Estimates for ideal, clean interfaces

Q: What does surrogate r²SCAN+rVV10 give for P63/m Nb3Se4(11-20) on Pm-3n Mo3Ga(111)?
A: The work of separation is 2.26 J m-2.